ML-r²SCAN+rVV10 predicts that the (112) surface of HfTi2Sb [P42/mmc] has an electron work function of 3.73 eV.
ML-DFT-r2SCAN predicts that a neutral Sb vacancy in Sb2AsS2 [C2/m] (Sb-rich) has a formation energy E_f of 1.58 eV.
ML-DFT-r2SCAN gives the Sr–La exchange defect in NbLaSr2O6 [C2/m, No. 12] (charge: 0) a swap energy ΔE_swap for two nearby atoms of 0.79 eV.
ML-r²SCAN+rVV10 with HSE06 band edges predicts that CoAl(110) deposited on SnO(001) (litharge structure) has an electron Schottky barrier of -0.23 eV.
ML-DFT-r2SCAN predicts that the (30-32) surface plane of Cu5La [P6/mmm, No. 191] has a F adsorption energy (r2SCAN) of -2.60 eV.
ML-DFT-r2SCAN gives NaSrPO [P-3m1, No. 164] (remark: without LO-TO splitting) a highest Γ-point phonon frequency of 601 cm-1.
ML-DFT-HSE06 predicts that Hg2Pt2O7 [Fd-3m] has an estimated band gap of 0.00 eV.
ML-DFT-r2SCAN predicts that AuRhGa2La8 [C2/c, No. 15] has a modulus of rigidity (G) of 14.2 GPa.